Surrogate-model predictions

* 4H-SiC, Ge-Mg pair (GeSi–MgC): ML-estimated HSE06 complex binding energy (positive if bound) for neutral pair from neutral constituents 0.36 eV
* α-quartz SiO2 (P3221), C on Si's site next to Zn on Si's site: ML-predicted HSE06 complex binding energy (positive if bound) for Fermi level at the conduction band minimum 0.34 eV